Estimates for ideal, clean interfaces

crystal	theory	remark	work of separation [J/m²]
P-43n Ag3PO4(100) on Fm-3m CoO(100)	ML-estimated r2SCAN+rVV10	-	1.18
PdCoO2 (01-12) (R-3m) on top of RbBr (110) (Fm-3m)	ML-estimated r2SCAN+rVV10	this method failed a lab check: work of separation	0.45
Pm-3m LaSn3(110) on P-6m2 WC(11-20)	ML-estimated r2SCAN+rVV10	-	2.54
CaTiO3 (010) (Pnma) on top of WS2 (0001) (P63/mmc)	ML-estimated r2SCAN+rVV10	-	0.47
V (110)/X2 oxyorthosilicate-type Y2SiO5 (−111) interface	ML-estimated r2SCAN+rVV10	this method failed a lab check: a work of adhesion's change between two substrates	1.59
Bi (01-12) (R-3m) on top of Pd7Se4 (110) (P21212)	ML-estimated r2SCAN+rVV10	-	1.48
Pm-3m ThRh3(100) on P63/mmc InSe(0001)	ML-estimated r2SCAN+rVV10	this method failed a lab check: work of separation	2
MnPt (001) (P4/mmm) on top of CdTe (100) (F-43m)	ML-estimated r2SCAN+rVV10	this method failed a lab check: work of separation	1.34